Formula; Space group; Case; Method; Remark; Result
Ca5NiZn4; P4/mmm; diffusion of interstitial Ca, path: the easiest; ML-r2SCAN on a learned potential's paths; -; activation energy for migration 0.1 eV
interface between crystalline Hf3NiN4 and ZrO2; -; -; ML-r²SCAN; "a learned potential made the glass; this method failed a lab check"; metal gate effective work function 3.7 eV
(Bi2O3)0.84(Ta2O5)0.09(Nb2O5)0.07 glass; -; -; ML-r²SCAN; a learned potential made the glass; static dielectric constant 28
ZnSe/Al0.5625Ga0.4375As0.5625P0.4375 interface, (110) orientation, at the in-plane lattice constant of GaAs; -; -; ML-HSE06 + SOC; this method failed a lab check; conduction-band offset (Al0.5625Ga0.4375As0.5625P0.4375 minus ZnSe) 0.2 eV